At the ML-DFT-HSE06 level, BiMoO4H(20-1) [C2/m] (from the bulk band edges) shows an ionisation energy of 6.94 eV.
According to ML-DFT-HSE06, GaCuSnTe4Pd7 [P6_3/mmc] has an estimated energy band gap of 0.00 eV.
According to ML-r²SCAN+rVV10, the (001) surface of Re2PSe4I2 [P-1] has a surface energy σ of 0.15 J/m².
According to ML-HSE06+SOC, the interface of InSb0.125As0.875 with In0.625Ga0.375As0.875Sb0.125 on InAs(001) (remark: this method failed a lab check) has a valence band offset E_v(first layer) − E_v(second layer) of -0.04 eV.
According to ML-DFT-r2SCAN, Sr2Zr3Ti3C4N4 [Pm-3m] has an electrical resistivity at 300 K of 44.3 μΩ cm.
According to ML-DFT-r2SCAN, non-crystalline 70.7HfO2-28.3SrO-1Sc2O3 (mol%) (remark: a learned potential made the glass) has a low-frequency dielectric constant of 16.6.
At the ML-DFT-r2SCAN level, Rb18Ti4O17 [P-1] shows a G-modulus of 11.7 GPa.
According to ML-DFT-r2SCAN, a dilute Au solute in gamma-Ni has a solution enthalpy referenced to the pure solute element of 0.87 eV.
According to ML-r²SCAN+U and HSE06, FeSn2F6 [P-1] has a total (electronic + ionic) dielectric constant of 15.0.
At the ML-DFT-r2SCAN level, non-crystalline 40.5Y2O3-26.7Al2O3-27.6SiO2-5.2Ta2O5 (mol%) (remark: a learned potential made the glass) shows an estimated band gap (tail states included) of 4.33 eV.
According to ML-r²SCAN+rVV10, Zn3NiTe4 [I-42m] has an estimated energy band gap of 0.00 eV.
According to ML-DFT-r2SCAN, TaHfNb [Imma] has a bulk elastic modulus of 149 GPa.
According to ML-DFT-r2SCAN, the (001) surface of ZrGaAl2 [P4/mmm] has a surface energy σ of 1.24 J/m².
According to ML-r²SCAN+rVV10, Zn5TeSe4 [I-4] has a bulk elastic modulus of 64 GPa.
At the ML model of a dielectric-dependent hybrid+SOC level, β-Al0.25In0.25Ga1.5O3/β-Al1.25Ga0.75O3 on β-AlGaO3(010) (remark: this method failed a lab check) shows a conduction band offset E_c(second layer) − E_c(first layer) of 1.44 eV.
At the ML-r²SCAN+rVV10 with HSE06 band edges level, the tetragonal Ba2ZnN2 (001)/orthorhombic Bi2Se3 (100) heterointerface shows a valence band offset E_v(film) − E_v(substrate) of 1.18 eV.
According to ML-DFT-r2SCAN, BaIn2Nb2O9 [I4/mmm] has an electron band mass of 0.57 m₀.
At the ML-r²SCAN+rVV10 level, V(Sb)⁰ in Ba2SrSb2 [P2_1/c] (Sb-rich) shows a formation energy of 3.63 eV.
At the ML-DFT-r2SCAN level, Lu2Si4CN6 [P2_1/c] shows an effective mass of holes of 2.55 m₀.
According to ML-DFT-r2SCAN, the (221) surface of BaO [Pm-3m] has an ionisation energy of 2.98 eV.
According to ML-DFT-HSE06, Y3V2(SiO4)3 [P2_1/c] has an estimated energy band gap of 2.35 eV.
At the ML-DFT-PBEsol level, Al2Co2Sn [P4_2/mnm] shows an E_f of -0.35 eV atom⁻¹.
At the ML-r²SCAN+rVV10 with HSE06 band edges level, tetragonal zirconia-structured ZrO2 (101) with a Rh (111) overlayer shows an n-type Schottky barrier height of 2.28 eV.
According to ML-r²SCAN+rVV10 with HSE06 band edges, tetragonal AcOBr (001) contacted by orthorhombic LaRh (010) (remark: this method failed a lab check) has an n-type Schottky barrier height of 0.51 eV.
According to ML-DFT-r2SCAN, Sc3O5(001) [P2_1/c] has an ionisation energy of 6.33 eV.
According to ML-r²SCAN+rVV10, tetragonal BaTiO3 (110) covered by cubic ZrIr3 (110) (remark: this method failed a lab check) has a separation work of 2.15 J/m².
At the ML-DFT-r2SCAN level, Sr2Cd6In [C2/m] shows an estimated energy band gap of 0.00 eV.
At the ML-r²SCAN+rVV10 with HSE06 band edges level, 1L-WSi2N4 on a TiC (100) electrode (remark: this method failed a lab check) shows an n-type Schottky barrier height of 1.39 eV.
According to ML-DFT-r2SCAN, Ba2InSbN4 [Pmn2_1] (remark: without LO-TO splitting) has a highest-frequency Γ mode without LO–TO splitting of 696 cm-1.
According to ML-DFT-r2SCAN, YNaW2O8 [I-4m2] has an electron band mass of 1.15 m₀.
At the ML-DFT-HSE06 level, Mg2IrO4 [C2/m] shows an estimated energy band gap of 1.08 eV.
According to ML-r²SCAN+rVV10, cubic HfO2 (110) covered by cubic Rb2Te (111) (remark: this method failed a lab check) has a separation work of 0.58 J/m².